A fitted model's guesses for known or invented materials (not first-principles results)

LuFe<sub>3</sub>BiB<sub>3</sub>O<sub>12</sub> (space group P3<sub>1</sub>21) | ML-HSE06 | predicted band gap: 3.45 eV
Ca<sub>3</sub>MnSe<sub>4</sub> (space group C2/m) | ML-GW (G0W0@HSE06) | predicted band gap: 3.53 eV